Estimated by a model fitted to DFT

crystal; symmetry; system; method; remark; result
diamond cubic Si; Fd-3m; N_Si-Si_i pair; ML-HSE06; shallow levels aren't counted; ε(+1/-1) above the valence band maximum 0.66 eV
wurtzite GaN; -; first-neighbour pair formed by a single La atom replacing Ga and the As-on-N substitution; ML-HSE06; shallow levels aren't counted; +1/0 transition level relative to the CBM (downward) 2.43 eV
h-BN; P63/mmc; nearest-neighbor pair of a Na interstitial and Hf substituting for B; estimated HSE06; -; binding energy (positive if they attract) (Hf_B(-1) + Na_i(+1) → Hf_B–Na_i(0)) 2.42 eV
β-Ga2O3; -; first-neighbour pair formed by one N atom in an interstitial position and Fe at a site normally held by Ga; ML-estimated HSE06; shallow levels aren't counted; +3/+2 level, VBM-referenced 0.13 eV
rutile GeO2; P42/mnm; first-neighbour pair formed by interstitial Cr and an interstitial F atom; estimated HSE06; shallow levels aren't counted; +3/+2 level relative to the VBM 0.05 eV
monoclinic ZrO2; P21/c; Sr_Zr substitutional defect adjacent to the W_Zr substitutional defect; estimated HSE06; shallow levels aren't counted; charge transition level (+3/+2) below the conduction band minimum 4.94 eV
In0.5Ga0.5As, with In and Ga in alternate (001) planes (the real alloy is mostly random); -; Mn at a site normally held by In immediately neighbouring Cl at an interstitial site; ML-HSE06; -; energy released by the reaction Mn_In(0) + Cl_i(+1) → Mn_In–Cl_i(+1) 0.71 eV
α-Al2O3; -; complex of Ga substituting for Al and C at an interstitial site at nearest-neighbour separation; ML-estimated HSE06; shallow levels aren't counted; 0/-1 level, VBM-referenced 5.08 eV
4H-SiC; -; nearest-neighbor pair of carbon at a silicon site and substitutional barium on the silicon sublattice; ML-predicted HSE06; -; reaction energy gain for Ba_Si(+1) + C_Si(0) → Ba_Si–C_Si(+1) 1.44 eV
InGaZnO4; P2/m; Re_Ga-Ta_Ga complex, an ordered alloy; ML-estimated HSE06; shallow levels aren't counted; transition level above valence band (+3/+2) 2.17 eV
wurtzite ZnO; -; one Ga atom in place of a host Zn atom and substitutional As on the Zn site side by side; estimated HSE06; shallow levels aren't counted; +4/+3 thermodynamic level (from VBM) 0.75 eV
rhombohedral LiTaO3; -; 0 state of interstitial Se atoms; ML-estimated r2SCAN; -; migration barrier 0.84 eV
α-quartz SiO2; -; Cu on Si's site next to Se on O's site; ML-estimated HSE06; -; binding energy of the complex formed via Cu_Si(+1) + Se_O(+1) → Cu_Si–Se_O(+2) 6.21 eV
rutile TiO2; -; As_O substitution paired with an Y_Ti substitution; estimated HSE06; shallow levels aren't counted; E(-1/-2) − E_VBM 2.12 eV
2H-MoS2; -; Ag on Mo's site next to Se on S's site; estimated HSE06; -; neutral binding energy 0.09 eV
zinc-blende BAs; -; P on As's site next to a vacancy of B; surrogate HSE06; -; binding energy at E_F = the valence band's top 0.6 eV
AlN; -; boron substituting for aluminum next to the vanadium interstitial; ML-estimated HSE06; -; pair binding energy (positive = bound) for Fermi energy at the conduction band edge 1.5 eV
periclase (MgO); -; vacancy of Mg next to a vacancy of Mg; surrogate HSE06; shallow levels aren't counted; depth of the +1/0 level below the CBM 6.46 eV
litharge-type SnO; -; +2 state of Ag on interstitial sites; estimated HSE06; -; migration energy 0.59 eV
hexagonal La2O3; -; Ga on La's site next to P on La's site; ML-predicted HSE06; -; energy released by the reaction Ga_La(+1) + P_La(+2) → Ga_La–P_La(+3) 0.41 eV
monoclinic HfO2; P21/c; Al_Hf-I_O complex; ML-HSE06; -; complex binding energy for total charge 0 2.04 eV
2H-WSe2; P63/mmc; first-neighbour pair formed by As on the Se sublattice and F on the Se sublattice; surrogate HSE06; -; pair binding energy at total charge 0 0.62 eV
SiGe, ordered as zinc blende (the real alloy is random); -; interstitial Fe atom immediately neighbouring an interstitial Fe atom; estimated HSE06; -; association energy for Fe_i(0) + Fe_i(+1) → Fe_i–Fe_i(+1) 0.35 eV
zinc-blende GaP; -; nearest-neighbour pair of Hf substituting for Ga and the Ga_i defect; ML-predicted HSE06; -; neutral-state association energy 1.27 eV